{"compound": "Sm2Ge2O5S2", "space_group": "I4/mmm", "system": "S vacancy, in the growth that favours it most", "method": "ML-r2SCAN with HSE06 band edges", "remark": "further charges may be stable", "E_form (EF at midgap) [eV]": 0.8}
{"compound": "Si", "space_group": "Fd-3m", "system": "Mg on Si's site", "method": "an ML model of the study of a defect (r2SCAN, against HSE06's band edges)", "remark": "further charges may be stable", "ΔHf of the defect at EF = E_VBM + Eg/2 in its most favorable growth limit [eV]": 2.9}
{"compound": "Al1 In2 Sb3", "space_group": "I-4m2, No. 119", "system": "Mn_In, in the growth limit that most favours this defect", "method": "ML-r2SCAN+rVV10 with HSE06 band edges", "remark": "further charges may be stable", "E_form (EF at midgap) [eV]": 0.4}
{"compound": "β-thorium chloride", "system": "Nb_Th, in the growth limit that most favours this defect", "method": "ML-r2SCAN+rVV10 with HSE06 band edges", "remark": "further charges may be stable", "E_form (EF at midgap) [eV]": 1.5}
{"compound": "MgTiO3", "space_group": "R3c", "system": "interstitial Mg, in the growth that favours it most", "method": "ML-r2SCAN with HSE06 band edges", "remark": "further charges may be stable", "E_form (EF at midgap) [eV]": -1.0}
{"compound": "magnesium boron nitride (Mg3BN3)", "space_group": "P4/mmm", "system": "substitutional Zn impurity at the B site", "method": "an ML model of the study of a defect (r2SCAN, against HSE06's band edges)", "remark": "further charges may be stable", "ΔHf of the defect at EF = E_VBM + Eg/2 in its most favorable growth limit [eV]": 1.5}
{"compound": "Mg2 S4 Se1 Zn3", "space_group": "I-4m2, No. 119", "system": "N_Se, in the growth limit that most favours this defect", "method": "ML-r2SCAN with HSE06 band edges", "remark": "further charges may be stable", "E_form (EF at midgap) [eV]": 1.7}
{"compound": "CdSiAsP", "space_group": "I212121", "system": "C on As's site, in the growth that favours it most", "method": "ML-r2SCAN+rVV10 with HSE06 band edges", "remark": "further charges may be stable", "E_form (EF at midgap) [eV]": 2.0}